* a-Ti0.56Si0.32Mg0.12O1.88: ML-r2SCAN (remark: a learned potential made the glass) static dielectric constant 13.9
* amorphous Mg67Si18Sn9In6 oxide: ML-r2SCAN (remark: a learned potential made the glass) static dielectric constant 10.1
* amorphous silicon boron barium aluminum oxynitride (Si0.79B0.1Ba0.06Al0.05O0.913N0.635): ML-r2SCAN (remark: a learned potential made the glass) static dielectric constant 6.41
* amorphous lanthanum zirconium oxynitride (La0.68Zr0.32O0.796N0.576): ML-r2SCAN (remark: a learned potential made the glass) static dielectric constant 27.8